Machine-learning estimates, not calculations

Compound & Method & Remark & Ideal work of separation [J m⁻²] \\
\hline
rhombohedral Bi$_3$Se$_4$(0001)/monoclinic BiO$_2$(100) junction & ML-predicted r2SCAN+rVV10 & this method failed a lab check: work of separation & 0.23 \\
antifluorite Ir$_2$P(110)/tetragonal CoPt(001) junction & ML-predicted r2SCAN+rVV10 & - & 4.52 \\
rhombohedral RbTmS$_2$(0001)/orthorhombic Rb$_2$S$_5$(001) junction & ML-predicted r2SCAN+rVV10 & - & 0.36 \\
cubic ScAl$_3$(110)/NaCl-type LiI(110) junction & ML-predicted r2SCAN+rVV10 & this method failed a lab check: work of separation & 0.85 \\
monoclinic Sr$_2$Ru$_3$O$_{10}$(10$\bar{1}$)/cubic ZrMo$_2$(110) junction & ML-predicted r2SCAN+rVV10 & - & 5.83 \\
tetragonal Hf$_2$Si(001)/γ-Ca$_2$GeO$_4$(101) junction & ML-predicted r2SCAN+rVV10 & this method failed a lab check: work of separation & 1.53 \\
delafossite PtCoO$_2$(0001)/tetragonal Ba$_2$ZrO$_4$(001) junction & ML-predicted r2SCAN+rVV10 & this method failed a lab check: work of separation & 1.7 \\
monoclinic Bi$_2$Se$_3$O$_{10}$(100)/cubic Si(100) junction & ML-predicted r2SCAN+rVV10 & - & 2.46 \\
trigonal Ta$_2$C(10$\bar{1}$0)/rhombohedral Al$_2$O$_3$(01$\bar{1}$2) junction & ML-predicted r2SCAN+rVV10 & this method failed a lab check: work of separation & 2.35 \\
Cmc21 Ag2GeS3(010) on Pmc21 InGaN2(010) [wurtzite (10-10)] & ML-predicted r2SCAN+rVV10 & - & 1.37 \\
rhombohedral B$_{13}$C$_2$(0001)/cubic ZrRh$_3$(111) junction & ML-predicted r2SCAN+rVV10 & - & 5.57 \\
orthorhombic YGe$_3$(010)/cubic SrTiO$_3$(100) junction & ML-predicted r2SCAN+rVV10 & this method failed a lab check: work of separation & 3.23 \\